Estimates, from a fitted model

For each compound: ML-estimated band gap [eV]; ML-estimated thermal conductivity [W/(cm K)]; ML-estimated enthalpy of formation [eV atom⁻¹]
ZnSm<sub>2</sub>S<sub>4</sub> | 2.7, 0.019, -1.94
Cu<sub>2</sub>NiSnSe<sub>3.76</sub>I<sub>0.24</sub> | 1.1, 0.018, -0.36
ZrTl2PbSe3O | 1.2, 0.0050, -1.08
Ga<sub>2</sub>O<sub>0.15</sub>Te<sub>2.85</sub> | 1.1, 0.014, -0.57
ZnNb<sub>3</sub>La<sub>3</sub>O<sub>13</sub> | 3.9, 0.014, -3.23
Nb3Ge0.85Sn0.15O6 | 0.9, 0.027, -2.45
HfHgSeS<sub>2</sub> | 1.6, 0.011, -1.09
Dy<sub>1.94</sub>Er<sub>0.06</sub>S<sub>3</sub> | 2.7, 0.017, -2.34
K2TaCuO4 | 3.0, 0.014, -2.22
GeMn<sub>2</sub>Se<sub>2</sub>O | 1.7, 0.014, -0.90
Sm0.75Gd0.25ScTe3 | 0.39, 0.0075, -1.51
Cu2ZnSnS2.34Se1.66 | 1.3, 0.029, -0.54
Sc<sub>4</sub>Fe<sub>2</sub>O<sub>9</sub> | 2.5, 0.079, -3.16
BN0.95O0.05 | 5.7, 1.1, -1.38
La<sub>5</sub>Cu<sub>6.33</sub>S<sub>6.95</sub>Se<sub>0.05</sub>O<sub>4</sub> | 2.2, 0.015, -1.99
MgSn<sub>0.37</sub>Pb<sub>0.63</sub>N<sub>2</sub> | 1.6, 0.12, -0.26